Estimated by a model fitted to DFT

compound, space group, system, method, remark, result
monoclinic ZrO₂, -, Zr-site W paired with O-site N (WZr–NO), surrogate HSE06 hybrid DFT, shallow levels aren't counted, charge-state transition level (6+/4+) referenced to the VBM 1.09 eV
Cu, -, migration of the Lu_{Cu}–V_{Cu} pair, ML-estimated r2SCAN meta-GGA, -, migration barrier 0.95 eV
m-HfO₂, -, Hf-site Sr paired with Hf-site Ba (SrHf–BaHf), estimated HSE06 hybrid DFT, -, binding energy for EF at midgap (> 0 is attractive) -0.38 eV
ZnTe, -, Fe at an interstitial site paired with Zn-site Hf (Feᵢ–Hf_{Zn}), surrogate HSE06 hybrid DFT, -, binding energy for Hf_{Zn}²⁺ + Feᵢ⁰ ⇌ (Hf_{Zn}-Feᵢ)²⁺ (> 0 is attractive) 0.21 eV
cubic boron monoarsenide, -, complex formed by substitutional Br on the As site and substitutional Cl on the As site, ML-predicted HSE06 hybrid DFT, -, binding energy for Br_{As}¹⁺ + Cl_{As}¹⁺ ⇌ (Br_{As}-Cl_{As})²⁺ (> 0 is attractive) 0.23 eV
alpha-quartz SiO₂, "P3₂21, trigonal", Li at an interstitial site paired with Si-site Sc (Liᵢ–Sc_{Si}), estimated HSE06 hybrid DFT, shallow levels aren't counted, charge-state transition level (0/2−) referenced to the VBM 7.45 eV
4H-SiC, P63mc, As on Si's site next to interstitial Mn, ML-HSE06 hybrid DFT, -, binding energy for As_{Si}¹⁺ + Mnᵢ⁰ ⇌ (As_{Si}-Mnᵢ)¹⁺ (> 0 is attractive) 0.13 eV
wurtzite ZnO, P63mc, B on Zn's site next to Ga on Zn's site, ML-estimated HSE06 hybrid DFT, -, binding energy for B_{Zn}¹⁺ + Ga_{Zn}¹⁺ ⇌ (B_{Zn}-Ga_{Zn})²⁺ (> 0 is attractive) -0.47 eV
hexagonal La₂O₃, -, La-site Zn paired with La-site K (ZnLa–KLa), estimated HSE06 hybrid DFT, shallow levels aren't counted, charge-state transition level (0/1−) referenced to the VBM 0.9 eV
InGaZnO4, P2/m, "Zr on In's site next to a vacancy of Zn, an ordered alloy", ML-estimated HSE06 hybrid DFT, -, binding energy for Zr_{In}¹⁺ + V_{Zn}⁰ ⇌ (Zr_{In}-V_{Zn})¹⁺ (> 0 is attractive) 0.23 eV
HfSiO4, I41/amd, "Ar migration by the interstitial mechanism, zircon-type, charge 0", estimated r2SCAN meta-GGA, -, migration barrier 0.23 eV
BN, F4̄3m, B-site Cu complexed with B-site Mg, ML-HSE06 hybrid DFT, -, binding energy for neutral defects (> 0 is attractive) 1.04 eV
rutile TiO₂, "P4₂/mnm, tetragonal", Li at an interstitial site paired with Ti-site C (Liᵢ–C_{Ti}), ML-predicted HSE06 hybrid DFT, shallow levels aren't counted, charge-state transition level (2+/1+) under the CBM 2.89 eV
wurtzite AlN, P63mc, Al on N's site next to interstitial C, estimated HSE06 hybrid DFT, shallow levels aren't counted, charge-state transition level (4+/3+) referenced to the VBM 1.02 eV
zircon-type ZrSiO₄, -, Zr-on-O antisite paired with Zr-site Mg (ZrO–MgZr), surrogate HSE06 hybrid DFT, shallow levels aren't counted, charge-state transition level (4+/2+) referenced to the VBM 1.8 eV
rutile GeO₂, -, "migration of the B interstitial, q = -1", ML-r2SCAN meta-GGA, -, migration barrier 1.54 eV
alpha-Al₂O₃, "R-3c, rhombohedral", Cl at an interstitial site paired with Al-site P (Clᵢ–P_{Al}), estimated HSE06 hybrid DFT, shallow levels aren't counted, charge-state transition level (3−/5−) referenced to the VBM 7.74 eV
diamond (C), -, C interstitial paired with a substitutional O impurity (Cᵢ–O_{C}), ML-estimated HSE06 hybrid DFT, -, binding energy for O_{C}¹⁻ + Cᵢ⁰ ⇌ (O_{C}-Cᵢ)¹⁻ (> 0 is attractive) 5.74 eV
tetragonal rutile SnO₂, -, Sn vacancy paired with Sn-site C (VSn–CSn), ML-HSE06 hybrid DFT, -, binding energy for EF at midgap (> 0 is attractive) 1.42 eV
MgO, -, O-site S paired with Mg-site Na (SO–NaMg), surrogate HSE06 hybrid DFT, -, binding energy for Na_{Mg}¹⁻ + S_{O}²⁺ ⇌ (Na_{Mg}-S_{O})¹⁺ (> 0 is attractive) 1.33 eV
bulk 2H-WSe₂, -, "migration of the La interstitial, q = +3", estimated r2SCAN meta-GGA, -, migration barrier 1.59 eV
tetragonal SrTiO₃, "I4/mcm, tetragonal", Sr-site Zr paired with Sr-site La (ZrSr–LaSr), ML-estimated HSE06 hybrid DFT, -, binding energy for La_{Sr}¹⁺ + Zr_{Sr}⁰ ⇌ (La_{Sr}-Zr_{Sr})¹⁺ (> 0 is attractive) -0.1 eV
GaAs, -, Ga-site Sn paired with Ga-site La (SnGa–LaGa), ML-predicted HSE06 hybrid DFT, -, binding energy for EF at the VBM (> 0 is attractive) -0.01 eV
tungstenite (WS₂), "P6₃/mmc, hexagonal", W-site Ge paired with S-site As (GeW–AsS), ML-predicted HSE06 hybrid DFT, -, binding energy for As_{S}¹⁻ + Ge_{W}¹⁻ ⇌ (As_{S}-Ge_{W})²⁻ (> 0 is attractive) -0.33 eV